These calculated values have been blurred a little, so none is exact

We ran approximate HSE on the Ti_Zr–V_Zr center in baddeleyite (ZrO₂) (remark: the host may rearrange around Ti_Zr–v_Zr(0); Ti_Zr–v_Zr can rearrange into a lower defect; the host may rearrange around v_Zr(0); v_Zr can rearrange into a lower defect) and found that its pairing energy (Ti_Zr⁰ + V_Zr⁰ ⇌ (Ti_Zr–V_Zr)⁰, isolated defects minus complex) is 0.14 eV. When the Ge_Ga–N_O center in β-Ga₂O₃ is calculated with approximate HSE, the pairing energy (Ge_Ga⁺ + N_O⁺ ⇌ (Ge_Ga–N_O)²⁺, isolated defects minus complex) is 0.36 eV. When the B_Be–Hᵢ center in bromellite (BeO) is calculated with approximate HSE (remark: B_Be–H_i(-4) may not be converged; B_Be(-4) can rearrange into a lower defect; B_Be(-4) may not be converged), the pairing energy (Fermi energy at the conduction band edge, isolated defects minus complex) is -0.45 eV. When the In_Ge–V_Ge center in Ge is calculated with approximate HSE, the pairing energy (Fermi energy at the conduction band edge, isolated defects minus complex) is 1.18 eV. When the N_Si–Sn_Si center in Si is calculated with approximate HSE, the pairing energy (neutral defects, isolated defects minus complex) is 0.78 eV. We ran approximate HSE on the Cl_O–Ga_Al center in alpha-Al₂O₃ and found that its pairing energy (neutral defects, isolated defects minus complex) is 2.01 eV. When the C_N–Hf_Al center in AlN is calculated with approximate HSE, the pairing energy (C_N⁻ + Hf_Al⁺ ⇌ (C_N–Hf_Al)⁰, isolated defects minus complex) is 0.67 eV. When the S_O–S_O center in baddeleyite-type HfO₂ is calculated with approximate HSE (remark: a level of S_O–S_O may be missing), the pairing energy (S_O⁻ + S_O⁰ ⇌ (S_O–S_O)⁻, isolated defects minus complex) is 0.89 eV. We ran approximate HSE on the Sn_Ga–W_In center in InGaZnO₄ (space group P2/m) (an ordered alloy) (remark: Sn_Ga–W_In(+2) can rearrange into a lower defect) and found that its pairing energy (Sn_Ga⁺ + W_In⁺ ⇌ (Sn_Ga–W_In)²⁺, isolated defects minus complex) is 0.04 eV. We ran approximate HSE on the F_O–Hᵢ center in alpha-quartz SiO₂ (space group P3₂21) and found that its pairing energy (Fermi energy at the conduction band edge, isolated defects minus complex) is -0.73 eV. We ran approximate HSE on the F_O–Mo_In center in cubic In₂O₃ and found that its pairing energy (neutral defects, isolated defects minus complex) is -0.03 eV. When the F_N–P_N center in GaN is calculated with approximate HSE, the pairing energy (neutral defects, isolated defects minus complex) is 0.52 eV.